ML-r2SCAN+D3 predicts that amorphous As16Se42S42 (remark: a learned potential made the glass) has an energy of formation per atom of 0.1 eV per atom.
ML-r2SCAN+rVV10 with HSE06 band edges gives cubic AlP (100) deposited on tetragonal Ca3BN3 (110) an Ev(AlP) - Ev(Ca3BN3) of -0.5 eV.
ML-r2SCAN meta-GGA predicts that Hf3Mn2Ru in #65 has a formation energy per atom of -0.3 eV per atom.
ML-r2SCAN meta-GGA gives the (001) facet of Rb8Th3TiTe12 in #3 an ionization potential of 3.0 eV.
ML-r2SCAN+rVV10 predicts that orthorhombic GeSe (100) on top of cubic ZnS (111)A (remark: this method failed a lab check) has a work of separation of 0.5 J m-2.
ML-DD-RSH-CAM predicts that an Al-on-Si antisite in grossular (Ca3Al2Si3O12) (remark: further charges may be stable) has a (0/-) thermodynamic transition level above the valence band edge of 2.6 eV.
ML-PBE0 predicts that Li on Al's site in AlN in P63mc (remark: further charges may be stable) has a (0/-) thermodynamic transition level above the valence band edge of 1.4 eV.
ML-RPBE predicts that the (221) facet of Au3Ir5 in #65 has a ΔE_H (RPBE) of -0.4 eV.
ML-r2SCAN meta-GGA predicts that the (10-11) facet of CaMg2N2 in #164 (from the bulk band edges) has an ionization potential of 3.2 eV.
ML-r2SCAN, quasi-harmonic to first order predicts that Ba2C2As in C2/c has an average linear CTE at 300 K (r2SCAN) of 13 ppm/K.
ML-r2SCAN+U and HSE06 predicts that Ni2Ga2O5 in #2 has a static relative permittivity of 10.
ML-r2SCAN meta-GGA predicts that WAu12Al3 in #123 has a formation energy per atom of 0.0 eV per atom.
ML-r2SCAN+rVV10 with HSE06 band edges predicts that orthorhombic Cu3Al (001) on a cubic FeSi (100) substrate (remark: this method failed a lab check) has an Ec − EF at the interface of 0.8 eV.
an ML model of a dielectric-dependent hybrid + SOC gives the β-In0.5Al0.5GaO3/β-Al0.25In0.25Ga1.5O3 interface on β-Al0.75In0.5Ga0.75O3(010) (remark: this method failed a lab check) an Ec(β-Al0.25In0.25Ga1.5O3) - Ec(β-Al0.5In0.5GaO3) of 0.1 eV.
ML-r2SCAN meta-GGA gives CdTe (001) with a NbB2 overlayer an interfacial energy of 1.2 J m-2.
ML-r2SCAN with hybrid band edges predicts that an amorphous In0.6Y0.4O0.91N0.39/4H-SiC stack (remark: a learned potential made the glass; this method failed a lab check) has a conduction-edge offset (In0.6Y0.4O0.91N0.39 relative to 4H-SiC) of -1.8 eV.